glassy tantalum zirconium aluminum oxide (Ta0.69Zr0.17Al0.14O2.275) was studied in ML-r²SCAN (remark: a learned potential made the glass), where its static relative permittivity equals 17.3.
Co6HfSi12 in Cm, no. 8 was studied in ML-r²SCAN, where its G equals 100 GPa.
Within ML-HSE06, AlF4K in C2/c, no. 15 is found to have a predicted bandgap energy of 9.51 eV.
Within ML-r²SCAN, Al3CoW2 in R-3m, no. 166 is found to have a bulk elastic modulus of 212 GPa.
Within ML-r2SCAN+rVV10, a (001)-oriented surface of Se2Sn in P2_1/c, no. 14 is found to have a VBM depth below vacuum of 6.21 eV.
Within an ML model of the study of adsorption in HSE06+D4 (starting from r2SCAN's structures), a (310)-oriented surface of HfNZr2 in Cmc2_1, no. 36 is found to have an adsorption energy E_ads of CO calculated using HSE06 with the D4 dispersion correction of -3.88 eV.
Within ML-r²SCAN, a (101)-oriented surface of AcRh2Sn2 in P4/nmm, no. 129 is found to have an E_vac − E_F of 3.22 eV.
HIr2Pd6Sb4Sr2 in P4/mmm, no. 123 was studied in ML-r²SCAN, where its ΔH_f equals -0.54 eV per atom.
K2Sr3I8 in C2/m was studied in ML-HSE06, where its ε_∞ equals 2.88.
Within ML-r²SCAN, a (120)-oriented surface of B10SbSc7Tl2 in Amm2, no. 38 is found to have an E_vac − E_F of 3.79 eV.
The (100) surface of CaLa2S2F4 in I-4m2 was studied in ML-r²SCAN, where its surface energy σ equals 0.73 J/m^2.
glassy Si-Al-O (cation ratio Si:Al = 78:22) was studied in ML-r²SCAN (remark: a learned potential made the glass), where its ΔE_form equals -2.93 eV per atom.
BaxSr1−xTiO3 (x = 0.5)/KxNa1−xNbO3 (x = 0.5) (substrate: Ba0.5Pb0.5TiO3(001)) was studied in an ML model of a dielectric-dependent hybrid+SOC (remark: this method failed a lab check), where its valence band offset E_v(Ba0.5Sr0.5TiO3) − E_v(K0.5Na0.5NbO3) equals 0.20 eV.
CuI2LaO in P2_1/m, no. 11 was studied in ML-r²SCAN, where its electron band mass equals 1.43 m0.
Within an ML model of a dielectric-dependent hybrid+SOC, β-AlInxGa1−xO3 (x = 0.25)/β-(InxGa1−x)2O3 (x = 0.125) (substrate: β-Al0.5Ga1.5O3(010)) (remark: this method failed a lab check) is found to have a valence band offset E_v(β-AlIn0.25Ga0.75O3) − E_v(β-In0.25Ga1.75O3) of -0.05 eV.
The N–O exchange defect in N2OZr2 in P-3m1, no. 164 (charge: 0) was studied in ML-r²SCAN, where its energy required to interchange two atoms on nearby lattice sites equals 0.24 eV.